ML-r2SCAN with HSE06 band edges predicts that Se vacancy in LiGaSe2 (I-42d) (remark: further charges may be stable) has a (0/−1) acceptor level above the valence band of 2.58 eV.